Estimates, from a fitted model

Table. ML-estimated Debye temperature [kelvin].
Ti0.4Zr0.6C0.97 = 760
Ba2Co1.88Zn0.12NiSe2O2 = 230
HoPd6B6 = 360
Y7Ni3 = 220
FeBiSe = 250
Pt0.79Ru0.21 = 280
RbFeGe0.9Si0.1O4 = 330
Ir0.85C0.15 = 360